Neural-network predictions for materials that may not exist (not calculations)

[ML-r2SCAN] HfZnAl2 in Cmcm: Drude plasma frequency = 4.16 eV
[ML-r2SCAN] Rb4ScPu3S8 in R-3m, neutral Pu monovacancy (V(Pu)), Pu-rich: defect formation energy = 4.68 eV
[ML-r2SCAN] Ba2TiF8 in C2/m: predicted bandgap energy = 4.49 eV
[ML-r2SCAN] ZrReB4 in Pmmm: bulk modulus B = 289 GPa
[ML-r2SCAN with HSE06's shift] amorphous P–Al–Si–O (15.1 at.% P, 12.5 at.% Al, 5.3 at.% Si and 67.1 at.% O) (remark: a learned potential made the glass; this method failed a lab check): predicted Tauc gap = 7.22 eV
[ML-r2SCAN] Ba2CoIr8 in P4/mmm: formation energy from the elements = 0.09 eV per atom
[ML-r2SCAN+rVV10 with HSE06 band edges] monolayer phosphorene on Bi(0001) (remark: this method failed a lab check): Schottky barrier height for electrons = 0.48 eV
[ML-r2SCAN] Ce4In4Cu4Se3S9 in P-1: average electron effective mass = 12.3 m₀
[ML-r2SCAN] CsRbCu4As2S8 in Pmn21, at 300 K: isotope-pure lattice thermal conductivity (LTC) = 0.73 W m⁻¹ K⁻¹
[ML-r2SCAN+U] K4CoO4 in P-1: mh = 23.1 m₀
[ML-r2SCAN+rVV10] NaBeZn4 (110) surface in Cmcm: electron work function = 3.44 eV
[ML-r2SCAN] Be8Hg7PbGa16P32 (211) surface in I-4: surface formation energy = 0.80 J/m2
[an ML model of the study of adsorption in HSE06+D4 (starting from r2SCAN's structures)] Nb7Zn6 (110) surface in P-1: hydrogen adsorption energy E_ads at the HSE06-D4 level = -1.26 eV
[ML-RPBE] ZrRh2P2 (105) surface in I4/mmm: adsorption energy of CO calculated with the RPBE functional = -1.15 eV
[ML-HSE06] Ba2LaV3O11 in P21/c: predicted bandgap energy = 5.11 eV
[ML-r2SCAN+rVV10] RaICl in Pnma: average electron effective mass = 0.52 m₀
[ML-r2SCAN] VCu2Al3 in P4/mmm: predicted bandgap energy = 0.00 eV
[ML-r2SCAN] MgAgAuIn in R3m: predicted bandgap energy = 0.00 eV
[ML-HSE06 with spin–orbit coupling] In0.6875Ga0.3125As/In0.375Al0.625As0.25Sb0.75 on In0.75Al0.25As(001) (remark: this method failed a lab check): barrier height for holes going from In0.6875Ga0.3125As to In0.375Al0.625As0.25Sb0.75 = -0.42 eV
[ML-HSE06] CuInHfS4 in Imma: high-frequency relative permittivity = 7.73
[ML-r2SCAN] Sn(SO3)2 in P21/c: bulk modulus B = 34.9 GPa
[ML-HSE06] MgHgCd2Se4 in I-42m, Ag-for-Hg substitution (Ag(Hg)) (remark: further charges may be stable): (+/0) charge transition level above the VBM = 0.01 eV
[an ML model of a dielectric-dependent hybrid with spin–orbit coupling] BaHf0.5Ti0.5O3/BaZrO3, strained to SrTiO3 (001) (remark: this method failed a lab check): barrier height for holes going from BaHf0.5Ti0.5O3 to BaZrO3 = 0.23 eV
[ML-r2SCAN+rVV10] amorphous Sn–Ta–Ca–O (27.6 at.% Sn, 3.4 at.% Ta, 2.7 at.% Ca and 66.3 at.% O) (remark: a learned potential made the glass): mass per unit volume = 6.49 g/cm3
[ML-r2SCAN] Ca8CrSi7F48 in P-1 (remark: without LO-TO splitting): highest-frequency Γ mode without LO–TO splitting = 827 1/cm
[ML-r2SCAN+U+rVV10] Fr3Fe2Cl8 in C2/m: predicted bandgap energy = 0.00 eV
[ML-r2SCAN] Li11Nb3O11 in P63/mmc (remark: without LO-TO splitting): highest-frequency Γ mode without LO–TO splitting = 796 1/cm
[ML-r2SCAN+rVV10] Cu2ZnGeS4 in Pmn21, (010) surface: ionization potential = 5.13 eV
[ML-r2SCAN] Ti in P63/mmc, Co as a dilute alloying solute: solution energy E_sol (elemental solute reference) = 0.61 eV
[ML-r2SCAN+rVV10] amorphous In17S83 (remark: a learned potential made the glass): mass per unit volume = 2.96 g/cm3
[ML-r2SCAN] Zr5Ga2Ge (110) surface in I4/mcm: surface formation energy = 1.85 J/m2
[ML-r2SCAN+rVV10] amorphous Zr–Bi–Hf–O (22.4 at.% Zr, 10.2 at.% Bi, 2.5 at.% Hf and 65 at.% O) (remark: a learned potential made the glass): Young's modulus E = 102 GPa